Estimates for ideal, clean interfaces

formula  method  remark  result
ZrPtGe(101) [Pnma] on a MoP2(010) [Cmc2_1] substrate  ML-predicted r2SCAN+rVV10  -  ideal work of separation (W_sep) 2.2 J/m^2
Fm-3m RbCl(100) on Pm-3m Ca3SnO(110)  ML-predicted r2SCAN+rVV10  -  ideal work of separation (W_sep) 0.4 J/m^2
Nb3Si2(100) [P4/mbm] on a Sr2Si(100) [Pnma] substrate  ML-predicted r2SCAN+rVV10  this method failed a lab check: work of separation  ideal work of separation (W_sep) 1.7 J/m^2
LaMg3(111) [Fm-3m] on a Cu(110) [Fm-3m] substrate  ML-predicted r2SCAN+rVV10  -  ideal work of separation (W_sep) 2.7 J/m^2
Sb(01-15) [R-3m] on a ScPd3(100) [Pm-3m] substrate  ML-predicted r2SCAN+rVV10  -  ideal work of separation (W_sep) 2.3 J/m^2
In(101)/α-silicon nitride-structured Si3N4(10−10)  ML-predicted r2SCAN+rVV10  this method failed its lab check  separation work 1.5 J/m^2
Sr3SnO(110) [Pm-3m] on a GaSb(110) [F-43m] substrate  ML-predicted r2SCAN+rVV10  this method failed a lab check: work of separation  ideal work of separation (W_sep) 0.9 J/m^2
TaB2(10-12) [P6/mmm] on a TaC(100) [Fm-3m] substrate  ML-predicted r2SCAN+rVV10  -  ideal work of separation (W_sep) 3.5 J/m^2
Pm-3m Cu3Au(111) on Pnnm CuSe2(010)  ML-predicted r2SCAN+rVV10  -  ideal work of separation (W_sep) 1.2 J/m^2
Ti2O(01-11) [P-3m1] on a Pd(111) [Fm-3m] substrate  ML-predicted r2SCAN+rVV10  -  ideal work of separation (W_sep) 4.5 J/m^2
Fe(110) [Im-3m] on a Ti2AlN(0001) [P6_3/mmc] substrate  ML-predicted r2SCAN+rVV10  -  ideal work of separation (W_sep) 5.1 J/m^2
Fd-3m LuRh2(111) on Fd-3m TiW(111) [bcc (111)]  ML-predicted r2SCAN+rVV10  -  ideal work of separation (W_sep) 5.5 J/m^2